Calculated results with some random noise added

approximate HSE06 run on monoclinic ZrO2 (space group P21/c), Cl on O's site next to Ta on Zr's site finished: thermodynamic +4/+2 level above the valence band = 0.46 eV
approximate HSE06 run on low quartz (SiO2), complex of B substituting for Si and Al at a site normally held by Si at nearest-neighbour separation (remark: the host may rearrange around Al_Si–B_Si(+1)) finished: binding energy at E_F = the valence band's top = 0.81 eV
approximate HSE06 run on monoclinic HfO2, Zr at a site normally held by Hf directly beside the Ta_Hf substitutional defect finished: +1/0 thermodynamic level (from VBM) = 4.38 eV
approximate HSE06 run on diamond cubic Si (space group Fd-3m), Pt_Si-C_i complex (remark: Pt_Si–C_i(0) can rearrange into a lower defect; the host may rearrange around Pt_Si–C_i(0); Pt_Si–C_i can rearrange into a lower defect) finished: binding energy when E_F lies at mid-gap = 1.13 eV